Estimated by a model fitted to DFT

formula  theory  remark  work of separation [J/m²]
tetragonal TiH₂(101)/cubic MgPd(110) interface  surrogate r2SCAN+rVV10  -  1.93
orthorhombic SrSi₆N₈(100)/cubic BaSe(100) interface  surrogate r2SCAN+rVV10  -  1.52
trigonal Ti₂O(101̄0)/P-AuBr(001) interface  surrogate r2SCAN+rVV10  this method failed a lab check: work of separation  2.18
I4/mmm ZrAl3(101) on Cmcm YSi(010)  surrogate r2SCAN+rVV10  -  1.99
rutile-type IrO₂(100)/orthorhombic Na₂PtO₂(010) interface  surrogate r2SCAN+rVV10  this method failed a lab check: work of separation  1.83
P21/m Ta2Se3(10-1) on R-3c GaF3(01-12)  surrogate r2SCAN+rVV10  this method failed a lab check: work of separation  0.46
tetragonal Pt₃Ge(101)/Cu3Au-type HfIr₃(110) interface  surrogate r2SCAN+rVV10  -  4.27
hexagonal C(0001)/rhombohedral RbLuSe₂(0001) interface  surrogate r2SCAN+rVV10  this method failed a lab check: work of separation  0.23
I4/mcm Co2B(101) on P63/mmc WS2(0001)  surrogate r2SCAN+rVV10  this method failed a lab check: work of separation  0.81
cubic Si(110)/cubic CdTe(100) interface  surrogate r2SCAN+rVV10  -  1.22
oP₁₀-CrB₄(101)/hexagonal PbI₂(0001) interface  surrogate r2SCAN+rVV10  this method failed a lab check: work of separation  0.43
P-3m1 BaMg2Bi2(0001) on P63/mmc Li3P(0001)  surrogate r2SCAN+rVV10  -  0.88
F-43m InSb(110) on Pm-3m PbTiO3(100)  surrogate r2SCAN+rVV10  -  0.45
cubic RhSi(110)/tetragonal Cu₂HgGeS₄(110) interface  surrogate r2SCAN+rVV10  this method failed a lab check: work of separation  1.25
body-centered cubic Ta(111)/full-Heusler Co₂MnGe(110) interface  surrogate r2SCAN+rVV10  -  4.41
tetragonal CoPt(001)/orthorhombic LaRh(001) interface  surrogate r2SCAN+rVV10  -  3.46
cubic Laves phase MgCu₂(100)/cubic LaSn₃(110) interface  surrogate r2SCAN+rVV10  -  1.98
cubic LaPb₃(110)/orthorhombic Sc₂Te₃(001) interface  surrogate r2SCAN+rVV10  this method failed a lab check: work of separation  0.93
orthorhombic Ru₄Si₃(001)/cubic ZrMo₂(100) interface  surrogate r2SCAN+rVV10  -  4.94
tetragonal MgF₂(100)/hexagonal LiO(101̄2) interface  surrogate r2SCAN+rVV10  -  1.58
P63/mmc Zr3Al3C5(0001) on Fm-3m Pt(100)  surrogate r2SCAN+rVV10  -  4.95
cubic V₃Sn(110)/D0a Cu₃Al(100) interface  surrogate r2SCAN+rVV10  -  3.97
orthorhombic La₂TiO₅(001)/B3 BeTe(110) interface  surrogate r2SCAN+rVV10  -  1.76
face-centered cubic Pd(111)/tetragonal ZnF₂(100) interface  surrogate r2SCAN+rVV10  this method failed a lab check: work of separation  0.57